Estimated by a model fitted to DFT

orthorhombic ZrGe₂(021) on top of cubic YB₆(110) by ML-estimated r2SCAN+rVV10 → interfacial work of separation 2.11 J/m2
trigonal Ti₆O(0001) on top of cubic YZn(111) by ML-estimated r2SCAN+rVV10 → interfacial work of separation 3.16 J/m2
tetragonal Nb₃B₂(111) on top of cubic ZrN(100) by ML-estimated r2SCAN+rVV10 → interfacial work of separation 2.95 J/m2
Re(0001) on a FeSi-type RhSi(110) substrate by ML-estimated r2SCAN+rVV10 (remark: this method has passed no lab check, and failed one on pairs that react) → interfacial work of separation 3.81 J/m2
WC-type ZrTe(101̄0) on top of orthorhombic CdP₂(110) by ML-estimated r2SCAN+rVV10 (remark: this method failed a lab check: work of separation) → interfacial work of separation 0.41 J/m2
Y(0001) on an orthorhombic perovskite-type LaInO₃(001) substrate by ML-estimated r2SCAN+rVV10 (remark: this method failed a lab check: a work of adhesion's change between two substrates) → interfacial work of separation 4.1 J/m2
P4/mmm MnAl(001) on Fm-3m Co2FeAl(110) by ML-estimated r2SCAN+rVV10 → interfacial work of separation 4.18 J/m2
Fm-3m Al(110) on P63/mmc Zr(0001) by ML-estimated r2SCAN+rVV10 → interfacial work of separation 3.39 J/m2
orthorhombic BaAg₂(011) on top of hexagonal NbN(101̄0) by ML-estimated r2SCAN+rVV10 → interfacial work of separation 1.53 J/m2
rhombohedral Zr₃O(101̄1) on top of 3C-Ag(110) by ML-estimated r2SCAN+rVV10 → interfacial work of separation 2.53 J/m2
full-Heusler Co₂MnGe(111) on top of InSe(0001) (P6₃/mmc) by ML-estimated r2SCAN+rVV10 (remark: this method failed a lab check: work of separation) → interfacial work of separation 1.34 J/m2
orthorhombic NiSi(001) on top of orthorhombic NbB(010) by ML-estimated r2SCAN+rVV10 → interfacial work of separation 4.21 J/m2
Cmcm CaPtO3(110) on Fd-3m Gd2Ti2O7(110) by ML-estimated r2SCAN+rVV10 → interfacial work of separation 1.39 J/m2
α-Tl(101̄1) on top of pyrochlore Bi₂Ir₂O₇(111) by ML-estimated r2SCAN+rVV10 → interfacial work of separation 1.17 J/m2
hexagonal Ta₂AlC(0001) on top of palmierite-type Ba₃V₂O₈(011̄2) by ML-estimated r2SCAN+rVV10 (remark: this method failed a lab check: work of separation) → interfacial work of separation 1.11 J/m2
cubic ZrRu(111) on top of tetragonal Ag₂BaGeS₄(100) by ML-estimated r2SCAN+rVV10 (remark: this method failed a lab check: work of separation) → interfacial work of separation 2.46 J/m2
tetragonal HfSiS(001) on top of tetragonal Th₂N₂Te(102) by ML-estimated r2SCAN+rVV10 (remark: this method failed a lab check: work of separation) → interfacial work of separation 0.51 J/m2
B2 NdCd(100) on top of orthorhombic perovskite BaTiO₃(010) by ML-estimated r2SCAN+rVV10 (remark: this method failed a lab check: work of separation) → interfacial work of separation 1.96 J/m2
Fm-3m ThGe(100) on Pm-3m YZn(110) by ML-estimated r2SCAN+rVV10 → interfacial work of separation 1.89 J/m2
B2 NdZn(110) on top of monoclinic NbAs₂(201̄) by ML-estimated r2SCAN+rVV10 → interfacial work of separation 2.44 J/m2
tetragonal Pt₂Si(112) on top of rhombohedral LiRhO₂(101̄4) by ML-estimated r2SCAN+rVV10 (remark: this method failed a lab check: work of separation) → interfacial work of separation 1.99 J/m2